# Neural-network predictions for known or invented materials (not calculations)

## Li2Mg3AsH5 (Pbcn, #60)
ML-r2SCAN meta-GGA results
effective mass of a hole (m*_h): 1.0 m0

## Sr3ScCoO6 (P2/c)
ML-r2SCAN+U results
effective mass of a hole (m*_h): 7 m0

## TlGaGeO4 (P31c, #159)
ML-r2SCAN meta-GGA results
effective mass of a hole (m*_h): 3.0 m0

## Ca3Ti2O7 (Imm2, #44)
ML-r2SCAN meta-GGA results
effective mass of a hole (m*_h): 2.4 m0